crystal; space group; method; remark; result
amorphous GeSbPSe (atomic ratio Ge:Sb:P:Se = 14:43:18:25); -; ML-r2SCAN with HSE06's shift; "a learned potential made the glass; this method failed a lab check"; estimated Tauc gap energy ET 0.37 eV
Y4Co3Pd16; P4/mmm; ML-r²SCAN; -; plasma frequency 3.18 eV
monoclinic In2Cu(SeO4)2·6H2O; P21/c, No. 14; ML-r2SCAN+U; -; enthalpy of formation -1.19 eV/atom
amorphous Al–Si–Y–O (21.5 at.% Al, 11.3 at.% Si, 4.9 at.% Y and 62.3 at.% O); -; an ML model of a learned potential; -; density 3.02 g/cm^3